Estimates for ideal, clean interfaces

crystal  theory  remark  ideal work of separation [J/m^2]
monoclinic Sr2B2O5(101)/orthorhombic Gd3GaO6(110)  ML-r²SCAN+rVV10  -  1.5
cubic GaP(100)/orthorhombic MoO3(100)  ML-r²SCAN+rVV10  -  0.9
VC(110) (rock salt structure) covered by Sr(111)  ML-r²SCAN+rVV10  this method has passed no lab check, and failed one on pairs that react  2.6
ZnAl2O4(001) (spinel structure) covered by Mg(0001)  ML-r²SCAN+rVV10  this method failed a lab check: a work of adhesion's change between two substrates  1
tetragonal Pt2Si(101)/PuBr3-type DyCl3(021)  ML-r²SCAN+rVV10  this method failed a lab check: work of separation  0.6
Pm-3m MgAu(110) on Fm-3m K2Se(111)  ML-r²SCAN+rVV10  this method failed a lab check: work of separation  0.5
hexagonal Ru(10-10)/cubic KMgF3(100)  ML-r²SCAN+rVV10  this method failed a lab check: work of separation  0.8
P63/mmc Hf(0001) on Fm-3m LuS(100)  ML-r²SCAN+rVV10  -  2.2
WC-type ZrTe(10-11)/body-centered tetragonal Pa(101)  ML-r²SCAN+rVV10  -  2.8
rhombohedral Bi(01-12)/hexagonal C(0001)  ML-r²SCAN+rVV10  -  0.3
orthorhombic Nb2C(100)/tetragonal Hf3Ge2(111)  ML-r²SCAN+rVV10  -  4.1
orthorhombic NiGe(101)/orthorhombic Ca2Si(011)  ML-r²SCAN+rVV10  this method failed a lab check: work of separation  2
Pmmn CuTe(001) on I4/mmm CaO2(001)  ML-r²SCAN+rVV10  this method failed a lab check: work of separation  0.3
AlPO4(10−12) (berlinite structure) covered by Zn(0001)  ML-r²SCAN+rVV10  this method failed a lab check: a work of adhesion's change between two substrates  0.3
hexagonal YGa2(10-11)/tetragonal VNi3(101)  ML-r²SCAN+rVV10  -  3.8
Pb(001) on HfSiO4(100) (zircon structure)  ML-r²SCAN+rVV10  this method failed a lab check: a work of adhesion's change between two substrates  0.4
NaF(001) (rock salt structure) covered by Ca(111)  ML-r²SCAN+rVV10  this method failed a lab check: a work of adhesion's change between two substrates  0.4
orthorhombic AuSn4(010)/tetragonal PdS(001)  ML-r²SCAN+rVV10  this method failed a lab check: work of separation  1.4
face-centered cubic Au(111)/hexagonal Mg(10-11)  ML-r²SCAN+rVV10  -  2.5
rhombohedral PtTe(0001)/t-ZrO2(001)  ML-r²SCAN+rVV10  this method failed a lab check: work of separation  0.4
hexagonal Pr(0001)/trigonal Ho2O2Se(0001)  ML-r²SCAN+rVV10  this method failed a lab check: work of separation  2
tetragonal Pd4Se(001)/MgCu2-type YPt2(100)  ML-r²SCAN+rVV10  -  4.4
cubic ScPt3(100)/tetragonal CuInSe2(110)  ML-r²SCAN+rVV10  this method failed a lab check: work of separation  1.9
hexagonal NiAs(10-11)/M-GdNbO4(010)  ML-r²SCAN+rVV10  this method failed a lab check: work of separation  0.9
B2 SmRh(111)/hexagonal CdSe(0001)B  ML-r²SCAN+rVV10  this method failed a lab check: work of separation  2
Pm-3m Ti3AlC(110) on F-43m TiPtSn(110)  ML-r²SCAN+rVV10  this method failed a lab check: work of separation  3.9
orthorhombic YSi(010)/Pu2C3-type Y2C3(110)  ML-r²SCAN+rVV10  -  1.9
body-centered cubic Mo(100)/orthorhombic CsS(011)  ML-r²SCAN+rVV10  this method failed a lab check: work of separation  1.8
MgCu2-type NdPt2(100)/tetragonal Hf5Te4(100)  ML-r²SCAN+rVV10  -  1.7
face-centered cubic Al(111)/cubic Cs2SnCl6(100)  ML-r²SCAN+rVV10  this method failed a lab check: work of separation  0.2
3C-Ag(111)/rhombohedral MgAl2Se4(0001)  ML-r²SCAN+rVV10  this method failed a lab check: work of separation  0.4
orthorhombic RuB2(110)/monoclinic Ba3As14(010)  ML-r²SCAN+rVV10  this method failed a lab check: work of separation  1.2